Properties predicted by machine learning for real and hypothetical materials (not simulated directly)

Within ML-DFT-r2SCAN, the VGeSi (1 3 0) surface [C2/c] is found to have a work function of 4.42 eV. Mg8Cu3O11 [R-3m] was studied in ML-r2SCAN+U+rVV10, where its predicted energy gap equals 0.91 eV.